Machine-learning estimates, not calculations

Task: estimate the ML-estimated r2SCAN+rVV10 result for P21/c MoO2(10-1) on P63/mmc C(0001).
Answer: interfacial work of separation 0.4 J/m2

Task: estimate the ML-estimated r2SCAN+rVV10 result for barium oxide (100) with a scandium monosilicide (010) overlayer (remark: this method failed a lab check: work of separation).
Answer: interfacial work of separation 1.2 J/m2

Task: estimate the ML-estimated r2SCAN+rVV10 result for strontium(001)/Nb-terminated aluminium diboride-type niobium diboride (0001) (remark: this method has passed no lab check, and failed one on pairs that react).
Answer: interfacial work of separation 1.7 J/m2

Task: estimate the ML-estimated r2SCAN+rVV10 result for SrSn₂As₂(0001) with a magnesium diboride (0001) overlayer.
Answer: interfacial work of separation 1.6 J/m2

Task: estimate the ML-estimated r2SCAN+rVV10 result for HfPdSn(110) with a Nb₃Te₄(101̄0) overlayer (remark: this method failed a lab check: work of separation).
Answer: interfacial work of separation 1.6 J/m2

Task: estimate the ML-estimated r2SCAN+rVV10 result for Immm Ti3B4(001) on P63/mmc Pt2Si3(0001).
Answer: interfacial work of separation 3.7 J/m2

Q: What does ML-estimated r2SCAN+rVV10 give for Fddd TiGe2(111) on I4/mmm ZrAl3(001)?
A: The interfacial work of separation is 2.4 J/m2.

Q: What does ML-estimated r2SCAN+rVV10 give for NbIr(110) with a Ni₃Sn₄(201̄) overlayer?
A: The interfacial work of separation is 3.6 J/m2.

Q: What does ML-estimated r2SCAN+rVV10 give for R3m Sb2TeSe2(0001) on P63/mmc InSe(0001)?
A: The interfacial work of separation is 0.3 J/m2.

Task: estimate the ML-estimated r2SCAN+rVV10 result for hafnium tritelluride (001) with a CoPt(001) overlayer.
Answer: interfacial work of separation 1.9 J/m2

Task: estimate the ML-estimated r2SCAN+rVV10 result for gadolinium scandate (001) with a CoPt(001) overlayer (remark: this method failed a lab check: work of separation).
Answer: interfacial work of separation 2.4 J/m2

Q: What does ML-estimated r2SCAN+rVV10 give for copper dialuminide (211) with a strontium(0001) overlayer?
A: The interfacial work of separation is 1.8 J/m2.

Q: What does ML-estimated r2SCAN+rVV10 give for yttrium hexaboride (110) with a V₃B₂(201) overlayer?
A: The interfacial work of separation is 4 J/m2.

Q: What does ML-estimated r2SCAN+rVV10 give for platinum digermanide (101) with a trinickel phosphide (100) overlayer?
A: The interfacial work of separation is 2.7 J/m2.

Q: What does ML-estimated r2SCAN+rVV10 give for cadmium diphosphide (100) with a lanthanum niobate (010) overlayer?
A: The interfacial work of separation is 0.4 J/m2.

Q: What does ML-estimated r2SCAN+rVV10 give for neodymium oxychloride (001) with a HoRh(111) overlayer (remark: this method failed a lab check: work of separation)?
A: The interfacial work of separation is 0.8 J/m2.

Task: estimate the ML-estimated r2SCAN+rVV10 result for rhodium(111) with a hafnium(0001) overlayer.
Answer: interfacial work of separation 5.8 J/m2

Task: estimate the ML-estimated r2SCAN+rVV10 result for SrHg(110) with a Sr₂Nb₅O₉(001) overlayer.
Answer: interfacial work of separation 1.1 J/m2

Task: estimate the ML-estimated r2SCAN+rVV10 result for P4/mmm NbRu(111) on Pnma Nb2C(100).
Answer: interfacial work of separation 4.8 J/m2

Task: estimate the ML-estimated r2SCAN+rVV10 result for palladium(111)/molybdenum disilicide-type molybdenum disilicide (110) (remark: this method has passed no lab check, and failed one on pairs that react).
Answer: interfacial work of separation 4.2 J/m2

Task: estimate the ML-estimated r2SCAN+rVV10 result for silver(110) with an AuSn(101̄1) overlayer.
Answer: interfacial work of separation 1.9 J/m2

Task: estimate the ML-estimated r2SCAN+rVV10 result for nickel germanide (001) with a zirconium monosulfide (001) overlayer.
Answer: interfacial work of separation 1 J/m2

Q: What does ML-estimated r2SCAN+rVV10 give for terbium arsenide (100) with a SrTl(111) overlayer?
A: The interfacial work of separation is 1.1 J/m2.

Q: What does ML-estimated r2SCAN+rVV10 give for titanium disilicide (001) (Fddd) with a tantalum dioxide (100) overlayer?
A: The interfacial work of separation is 1.8 J/m2.